Properties predicted by machine learning for materials that may not exist

Formula & Space group & Theory & Result \\
\hline
Ni3AgGa2 & P4/mmm & ML-r²SCAN & lightness in the CIE L*a*b* color space 77.8 \\
NaCs$_{2}$SbBr$_{6}$ & Fm-3m & ML-HSEsol & ρ$_{calc}$ 4.22 g/cc \\